Estimated by a model fitted to DFT

- α-germanium, (Bi(Ge)–Mg(Ge)) defect complex: ML-DFT-HSE06 binding energy (isolated defects minus complex) for Bi(Ge)^1+ + Mg(Ge)^2- ⇌ (Bi(Ge)–Mg(Ge))^1- 0.83 eV
- wurtzite aluminum nitride (P6_3mc, No. 186), (In(Al)–W(Al)) defect complex: ML-DFT-HSE06 binding energy (isolated defects minus complex) for Fermi energy at the conduction band edge 0.19 eV
- bixbyite yttrium oxide, (Be(Y)–Ge(Y)) defect complex: ML-predicted DFT-HSE06 binding energy (isolated defects minus complex) for Be(Y)^1- + Ge(Y)^1- ⇌ (Be(Y)–Ge(Y))^2- 0.33 eV
- IGZO (InGaZnO4) (P2/m, No. 10), (Fe(Ga)–Na(i)) defect complex, chemically ordered alloy: ML-predicted DFT-HSE06 (remark: shallow levels aren't counted) charge-state transition level (1+/0) referenced to the VBM 2.21 eV
- 4H-silicon carbide (P6_3mc, No. 186), (F(C)–Sb(C)) defect complex: ML-DFT-HSE06 (remark: shallow levels aren't counted) donor ionization energy (1+/0) 0.65 eV
- HfO2 (Pca21), Se on O's site next to Zr on Hf's site: ML-predicted DFT-HSE06 (remark: shallow levels aren't counted) charge-state transition level (4+/2+) under the CBM 5.02 eV
- yttrium oxyfluoride (YOF) (R-3m, No. 166), Mn interstitial migration, rhombohedral, 1+ charge state: ML-DFT-r2SCAN migration barrier 1.75 eV
- HZO (HfZrO4) (Pc, No. 7), (In(Zr)–Sr(Zr)) defect complex, chemically ordered alloy: ML-predicted DFT-HSE06 (remark: shallow levels aren't counted) acceptor ionization energy (0/1-) 0.85 eV